Estimated by a model fitted to DFT

InGaZnO4 (P2/m, monoclinic), magnesium at the indium position paired with niobium at the zinc position (Mg_{In}–Nb_{Zn}), an ordered alloy by surrogate HSE06 hybrid DFT => association energy (energy cost of separating the pair) for neutral defects 2.87 eV
wurtzite ZnO (P63mc), Si on Zn's site next to interstitial Mn by estimated HSE06 hybrid DFT => association energy (energy cost of separating the pair) for neutral defects 0.38 eV
Si2N2O (Cmc21), Na on Si's site next to O on N's site by surrogate HSE06 hybrid DFT => association energy (energy cost of separating the pair) for Fermi energy at the conduction band edge -0.71 eV
A-type La2O3, carbon at the oxygen position paired with nitrogen at the oxygen position (C_{O}–N_{O}) by ML-HSE06 hybrid DFT => association energy (energy cost of separating the pair) for C_{O}^× + N_{O}′ -> (C_{O}–N_{O})′ 0.95 eV